# Output of a DFT surrogate for possibly hypothetical materials

We ran ML-r2SCAN+rVV10 with HSE06 band edges on C2/c LaNbO4(22-1) with a Fm-3m InTe(111) overlayer (remark: this method failed a lab check) and found that its n-type SBH is 1.39 eV.
When germanium-selenium-sulfur glass (25 at.% Ge, 38 at.% Se and 37 at.% S) is calculated with ML-r2SCAN+rVV10 (remark: a learned potential made the glass), the ΔE_f is -0.17 eV/atom.
We ran ML-r2SCAN+rVV10 on Hf27Al5.9La1.7O65.4 glass (remark: a learned potential made the glass) and found that its ΔE_f is -3.66 eV/atom.
We ran ML-r2SCAN meta-GGA on the (100) surface of HfCo2Si3 [P212121] and found that its work function is 4.39 eV.
We ran ML-r2SCAN meta-GGA on the Pb2CaSbO6(111) surface [P21/c] and found that its work function is 5.42 eV.
We ran ML-r2SCAN meta-GGA on glassy cobalt-tantalum-boron (54 at.% Co, 10 at.% Ta and 36 at.% B) (remark: a learned potential made the glass) and found that its mass density ρ_m is 9.51 g/cm^3.
When Sr2Ni4GeSi3 [P-4m2] is calculated with ML-r2SCAN meta-GGA, the estimated energy gap is 0.00 eV.
When the CsNa3Li12Ge4O16(001) surface [I4/m] is calculated with ML-r2SCAN meta-GGA, the ionization potential (IP) is 5.04 eV.
We ran ML-r2SCAN+rVV10 on amorphous Si78Ti22 oxide (remark: a learned potential made the glass) and found that its modulus of elasticity in tension is 62 GPa.
We ran ML-r2SCAN+rVV10 with HSE06 band edges on Fm-3m Pt(111) on P-4m2 CdZnTe2(112) [zincblende (110)] (remark: this method failed a lab check) and found that its n-type SBH is 0.61 eV.
When In0.6875Al0.125Ga0.1875As0.875Sb0.125/In0.25Al0.75Sb, (001) orientation, at the in-plane lattice constant of InAs0.3125P0.6875 is calculated with ML-HSE06 + spin-orbit coupling (remark: this method failed a lab check), the conduction band offset of the second layer with respect to the first layer is 0.90 eV.
We ran ML-r2SCAN meta-GGA on largely disordered Tl3Ni/a-ZrO2, interfacial oxygen 7 nm⁻² (remark: a learned potential made the glass; this method failed a lab check) and found that its effective workfunction Φ_eff is 4.95 eV.
When 2L-YSe3 is calculated with ML-r2SCAN+rVV10 (remark: this method failed a lab check), the separation energy per unit area is 0.372 J m⁻².
We ran ML-r2SCAN meta-GGA on the Sn–Ca antisite pair in Ca2SnO4 [Cmce] (charge: 0) and found that its close anti-site pair energy is 2.44 eV.
We ran ML-r2SCAN with HSE06 band edges on O vacancy in Cd5O4S [Immm] (in the growth that favours it most) (remark: further charges may be stable) and found that its E_form (E_F at midgap) is -1.13 eV.
When SrZr0.75Sn0.25O3/CaSnO3, (001) orientation, at the in-plane lattice constant of LaLuO3 is calculated with an ML model of a dielectric-dependent hybrid + spin-orbit coupling (remark: this method failed a lab check), the conduction band offset of the second layer with respect to the first layer is -2.10 eV.